| crystal | symmetry | case | method | remark | result |
|---|---|---|---|---|---|
| β-AlGaO3/β-Al0.5In0.25Ga1.25O3 on β-Al0.25Ga1.75O3(010) | - | - | an ML model of a dielectric-dependent hybrid + SOC | this method failed a lab check | hole barrier from the first layer into the second -0.11 eV |
| Ni3Al | Pm-3m | (111) surface | an ML model of the study of adsorption in HSE06+D4 (starting from r²SCAN's structures) | - | adsorption energy of F by HSE06+D4 -0.77 eV |
| Sc$_{4}$YIr$_{2}$Ag | R$\bar{3}$m | - | ML-r2SCAN | - | predicted band gap 0.00 eV |
| CsC$_{4}$O$_{2}$Br$_{2}$H$_{3}$S | P1 | - | ML-r2SCAN | - | predicted band gap 3.49 eV |
| ZrCr2 on c-BN(001) | - | - | ML-r²SCAN with HSE06 band edges | this method failed a lab check | electron barrier 3.37 eV |
| GaErO$_{3}$ | C2/c | - | ML-r²SCAN+U | - | formation energy -3.11 eV per atom |
| La2S3 | R-3c | La migration by the interstitial mechanism, charge: 3, path: the easiest | ML-r²SCAN on a learned potential's paths | - | migration barrier 1.50 eV |
| InGaTe$_{3}$ | Cm | - | ML-r2SCAN | - | shear modulus 13.9 GPa |
| CuAu$_{3}$ (100) [Pm$\bar{3}$m]/CdP$_{2}$ (100) [Pna2$_{1}$] stack | - | - | ML-r²SCAN+rVV10 | this method failed a lab check | work of separation 1.57 J/m² |
| Na$_{4}$Li$_{3}$S | P4/nmm | - | ML-r2SCAN | - | shear modulus 6.2 GPa |
| MgGaSb | Pnma | - | ML-r2SCAN | - | formation energy -0.16 eV per atom |
| Cs$_{2}$Ce(PO$_{4}$)$_{2}$(0001) slab | P$\bar{3}$m1 | - | an ML model of the study of adsorption in HSE06+D4 (starting from r²SCAN's structures) | - | adsorption energy of F by HSE06+D4 1.94 eV |
| WCrRuPt(111) slab | Pmmm | - | ML-RPBE | - | adsorption energy of O by RPBE -1.22 eV |
| C$_{5}$H$_{4}$NBr$_{3}$ | C2/m | K$_{\mathrm{C}}$, under the most favorable growth conditions for the defect | ML-r²SCAN with HSE06 band edges | further charges may be stable | formation energy with Fermi level in mid gap 3.34 eV |
| Ba$_{2}$ScV$_{3}$O$_{11}$ | P2$_{1}$/c | - | ML-r2SCAN | - | bulk modulus 66 GPa |
| Pb(N$_{3}$)Br | Pnma | - | ML-r2SCAN | - | hole mass 1.31 m_e |
| Hf$_{2}$Te (100) [C2/m]/V$_{2}$B$_{3}$ (111) [Cmcm] stack | - | - | ML-r²SCAN+rVV10 | this method failed a lab check | work of separation 2.49 J/m² |
| amorphous Hf-doped CaO (13 cation % Hf) | - | - | ML-r²SCAN+rVV10 | a learned potential made the glass | formation energy -3.15 eV/atom |
| amorphous Fe61Si25Ge14 oxide | - | - | ML-r²SCAN with HSE06's shift | a learned potential made the glass; this method failed a lab check | predicted Tauc gap 4.26 eV |
| VH$_{2}$ (111) [Fm$\bar{3}$m]/B (01$\bar{1}$2) [R$\bar{3}$m] interface | - | - | ML-r²SCAN+rVV10 with HSE06 band edges | this method failed a lab check | electron barrier 1.35 eV |
| GeS$_{2}$ (germanium(IV) sulfide) | Fm$\bar{3}$m | (331)-oriented surface | ML-r²SCAN+rVV10 | - | surface energy 0.15 J/m² |
| Co$_{2}$FeAl (100) [Fm$\bar{3}$m]/TiO$_{2}$ (101) [P4$_{2}$/mnm] stack | - | - | ML-r²SCAN+rVV10 | this method failed a lab check | work of separation 2.40 J/m² |
| W$_{5}$Cr$_{3}$ | P6$_{3}$/mcm | W–Cr antisite pair, charge: 0 | ML-r2SCAN | - | energy to exchange two nearby atoms 0.10 eV |
| LaYAu$_{3}$ | Cmcm | - | ML-r2SCAN | - | bulk modulus 84 GPa |